Formula  Space group  Case  Theory  Remark  Result
molybdenum dinitride  P-6m2  substitutional Po impurity at the N site  an ML model of the study of a defect (r2SCAN, against HSE06's band edges)  further charges may be stable  formation energy of the defect with the Fermi level at mid-gap, under growth conditions that favour it 8.49 eV
Sc4In2O9  P-3c1  Mg on In's site, in the growth that favours it most  ML-r2SCAN with HSE06 band edges  further charges may be stable  defect formation enthalpy with the Fermi energy at midgap -0.06 eV
Ti3OsO8  P2  interstitial H  an ML model of the study of a defect (r2SCAN, against HSE06's band edges, with one trapped carrier's self-interaction removed)  further charges may be stable  formation energy of the defect with the Fermi level at mid-gap, under growth conditions that favour it 0.34 eV
cadmium telluromolybdate  P-42_1m  substitutional Y impurity at the Cd site, in the growth limit that most favours this defect  ML-r2SCAN+rVV10 with HSE06 band edges  further charges may be stable  defect formation enthalpy with the Fermi energy at midgap -0.13 eV
CdZnS2  P-4m2  substitutional Sn impurity at the S site  an ML model of the study of a defect (r2SCAN, against HSE06's band edges)  further charges may be stable  formation energy of the defect with the Fermi level at mid-gap, under growth conditions that favour it 2.64 eV
Ba4PtTi2O10  Cmce  substitutional F impurity at the O site, in the growth limit that most favours this defect  ML-r2SCAN with HSE06 band edges  further charges may be stable  defect formation enthalpy with the Fermi energy at midgap 0.96 eV
CuAu2TaTe4  Pma2  interstitial H  an ML model of the study of a defect (r2SCAN+rVV10, against HSE06's band edges)  further charges may be stable  formation energy of the defect with the Fermi level at mid-gap, under growth conditions that favour it 1.33 eV
Zr2SN2  C2/m  Cr on Zr's site  an ML model of the study of a defect (r2SCAN, against HSE06's band edges)  further charges may be stable  formation energy of the defect with the Fermi level at mid-gap, under growth conditions that favour it 1.83 eV
Ca4PoSe3  R-3m  Se antisite on the Po site, in the growth limit that most favours this defect  ML-r2SCAN+rVV10 with HSE06 band edges  further charges may be stable  defect formation enthalpy with the Fermi energy at midgap -0.21 eV
Ba2SeS  R-3m  substitutional P impurity at the S site, in the growth limit that most favours this defect  ML-r2SCAN+rVV10 with HSE06 band edges  further charges may be stable  defect formation enthalpy with the Fermi energy at midgap 0.93 eV
BaMnTaN3  Pna2_1  substitutional Bi impurity at the Mn site  an ML model of the study of a defect (r2SCAN, against HSE06's band edges)  further charges may be stable  formation energy of the defect with the Fermi level at mid-gap, under growth conditions that favour it 2.42 eV
BaAg2SnSeS3  P1  substitutional Cu impurity at the Sn site, in the growth limit that most favours this defect  ML-r2SCAN+rVV10 with HSE06 band edges  further charges may be stable  defect formation enthalpy with the Fermi energy at midgap 0.48 eV
LaY7O12  C2/c  substitutional N impurity at the O site, in the growth limit that most favours this defect  ML-r2SCAN with HSE06 band edges  further charges may be stable  defect formation enthalpy with the Fermi energy at midgap 1.61 eV
Hf2ON2  P1  substitutional C impurity at the O site, in the growth limit that most favours this defect  ML-r2SCAN with HSE06 band edges  further charges may be stable  defect formation enthalpy with the Fermi energy at midgap 3.61 eV
CaTiTeO6  Pna2_1  substitutional Ga impurity at the Ti site, in the growth limit that most favours this defect  ML-r2SCAN with HSE06 band edges  further charges may be stable  defect formation enthalpy with the Fermi energy at midgap 0.71 eV
Ti(SeO3)2  P2_1/c  interstitial H, in the growth limit that most favours this defect  ML-r2SCAN with HSE06 band edges  further charges may be stable  defect formation enthalpy with the Fermi energy at midgap -0.02 eV
Li18TiP12S29  Ia-3  Li interstitial, in the growth limit that most favours this defect  ML-r2SCAN with HSE06 band edges  further charges may be stable  defect formation enthalpy with the Fermi energy at midgap 0.49 eV
tantala  C2/c  substitutional Ru impurity at the Ta site, in the growth limit that most favours this defect  ML-r2SCAN with HSE06 band edges  further charges may be stable  defect formation enthalpy with the Fermi energy at midgap 1.26 eV
BaMgO2  Cmcm  substitutional N impurity at the O site, in the growth limit that most favours this defect  ML-r2SCAN with HSE06 band edges  further charges may be stable  defect formation enthalpy with the Fermi energy at midgap 1.28 eV
SrMgO3  P6_3/mmc  substitutional N impurity at the O site, in the growth limit that most favours this defect  ML-r2SCAN with HSE06 band edges  further charges may be stable  defect formation enthalpy with the Fermi energy at midgap 3.07 eV
Mg5CdO6  C2/m  substitutional N impurity at the O site, in the growth limit that most favours this defect  ML-r2SCAN with HSE06 band edges  further charges may be stable  defect formation enthalpy with the Fermi energy at midgap 3.75 eV
Cd3ZnS4  P-43m  substitutional Cl impurity at the S site, in the growth limit that most favours this defect  ML-r2SCAN with HSE06 band edges  further charges may be stable  defect formation enthalpy with the Fermi energy at midgap -0.19 eV
CdIn4As4S  R3m  interstitial O  an ML model of the study of a defect (r2SCAN+rVV10, against HSE06's band edges)  further charges may be stable  formation energy of the defect with the Fermi level at mid-gap, under growth conditions that favour it 1.72 eV
GaAl2N3  Cc  interstitial H, in the growth limit that most favours this defect  ML-r2SCAN with HSE06 band edges  further charges may be stable  defect formation enthalpy with the Fermi energy at midgap 2.06 eV
Mg2HgCdSe4  I-42m  Al on Mg's site, in the growth that favours it most  ML-r2SCAN+rVV10 with HSE06 band edges  further charges may be stable  defect formation enthalpy with the Fermi energy at midgap -0.26 eV
CuRhO2  R-3m  Gd on Cu's site, in the growth that favours it most  ML-r2SCAN with HSE06 band edges  further charges may be stable  defect formation enthalpy with the Fermi energy at midgap 3.96 eV
strontium yttrium oxide  Pnma  substitutional La impurity at the Sr site, in the growth limit that most favours this defect  ML-r2SCAN with HSE06 band edges  further charges may be stable  defect formation enthalpy with the Fermi energy at midgap -1.46 eV
CaAg2SiS4  I222  interstitial H  an ML model of the study of a defect (r2SCAN+rVV10, against HSE06's band edges)  further charges may be stable  formation energy of the defect with the Fermi level at mid-gap, under growth conditions that favour it 1.07 eV
MgAl2S4  Pnma  interstitial S, in the growth that favours it most  ML-r2SCAN with HSE06 band edges  further charges may be stable  defect formation enthalpy with the Fermi energy at midgap 1.83 eV
Sc3RhO6  R-3  substitutional Ca impurity at the Sc site  an ML model of the study of a defect (r2SCAN, against HSE06's band edges, with one trapped carrier's self-interaction removed)  further charges may be stable  formation energy of the defect with the Fermi level at mid-gap, under growth conditions that favour it 0.02 eV
dibismuth trimolybdenum dodecaoxide  P2_1/c  substitutional Cr impurity at the Bi site  an ML model of the study of a defect (r2SCAN, against HSE06's band edges)  further charges may be stable  formation energy of the defect with the Fermi level at mid-gap, under growth conditions that favour it 1.81 eV
strontium tungstate  I4_1/a  substitutional Rb impurity at the Sr site, in the growth limit that most favours this defect  ML-r2SCAN with HSE06 band edges  further charges may be stable  defect formation enthalpy with the Fermi energy at midgap 0.31 eV